Surrogate-model predictions

estimated r²SCAN+rVV10 predicts that Cmc21 Al4CO4(110) on Fm-3m K2Te(111) has an interfacial work of separation of 0.71 J m-2.
estimated r²SCAN+rVV10 predicts that P-6m2 WN(10-10) on I41/amd YPO4(100) (remark: this method failed a lab check: work of separation) has an interfacial work of separation of 0.67 J m-2.
estimated r²SCAN+rVV10 predicts that R-3m CuInO2(01-12) on F-43m BAs(110) has an interfacial work of separation of 1.31 J m-2.
estimated r²SCAN+rVV10 gives F-43m InP(110) on Pm-3m CsBr(100) an interfacial work of separation of 0.45 J m-2.
estimated r²SCAN+rVV10 gives monoclinic Hf2Te(001) deposited on chalcopyrite AgAlTe2(110) (remark: this method failed a lab check: work of separation) an interfacial work of separation of 0.65 J m-2.
estimated r²SCAN+rVV10 gives C2/m Ni3Sn4(001) on Fm-3m ZrC(100) an interfacial work of separation of 1.92 J m-2.
estimated r²SCAN+rVV10 gives cubic MgAu(111) deposited on orthorhombic NbB(010) an interfacial work of separation of 3 J m-2.
estimated r²SCAN+rVV10 predicts that hexagonal Hf5Si3(0001) deposited on fcc Co(100) has an interfacial work of separation of 4.34 J m-2.
estimated r²SCAN+rVV10 predicts that orthorhombic Ca2SiO4(010) deposited on hexagonal K3P(10-10) has an interfacial work of separation of 0.94 J m-2.
estimated r²SCAN+rVV10 gives cubic TaN(100) deposited on hexagonal PtSn(10-10) an interfacial work of separation of 1.4 J m-2.
estimated r²SCAN+rVV10 gives AlB2-type ThNi2(10-11) deposited on β-W(100) an interfacial work of separation of 4.36 J m-2.
estimated r²SCAN+rVV10 gives hexagonal Hf5Ge3(10-11) deposited on hexagonal Pm(0001) an interfacial work of separation of 2.66 J m-2.